A fitted model's guesses for possibly hypothetical materials:

Ag2CdSiS4 in No. 107, (110) surface plane by ML-r2SCAN+rVV10 => ionization energy 5.78 eV
CrV3O9 in C2/c, (001) surface by ML-r2SCAN+D4 => ionization energy 7.12 eV
CsSnBi in No. 62, (001) surface plane by ML-DFT (r2SCAN) => ionization energy 3.41 eV
Rb4CaF6 in No. 167, (11-20) surface plane by ML-r2SCAN+rVV10 => ionization energy 6.45 eV
LuZrO4 in No. 14, (11-1) surface plane by ML-DFT (r2SCAN) => ionization energy 6.21 eV
AuSBr in Pbca, (100) surface by ML-r2SCAN+rVV10 => ionization energy 6.44 eV
Ca2FeO5 in No. 14, (10-2) surface plane by ML-DFT (r2SCAN) => ionization energy 5.40 eV
La3Re5O22 in No. 148, (21-34) surface plane by ML-DFT (r2SCAN) => ionization energy 7.99 eV
K4Pd2Se9 in C2/c, (100) surface by ML-DFT (r2SCAN) => ionization energy 4.37 eV
MgFeGaO4 in No. 74, (103) surface plane by ML-r2SCAN+U => ionization energy 5.74 eV
CsSbClF3 in Pbca, (102) surface by ML-r2SCAN+U+rVV10 => ionization energy 6.49 eV
BaAl2Te4 in I4/m, (121) surface by ML-r2SCAN+rVV10 => ionization energy 5.47 eV